Calculated results with some random noise added

- 2H-AlN, O on the N site paired with a Ti atom occupying an Al site: approximate HSE06 ε(+2/+1) measured down from the conduction band edge 2.21 eV
- cubic InP [F-43m], vacancy on the In site: approximate HSE06 (remark: v_In can rearrange into a lower defect) transition level below conduction band (-1/-2) 0.25 eV
- bromellite (BeO), B_Be-H_i complex: approximate HSE06 ε(0/-2) measured down from the conduction band edge 2.61 eV
- bixbyite Y2O3, Zr_Y-H_i pair: approximate HSE06 +2/0 level below the conduction band minimum 2.94 eV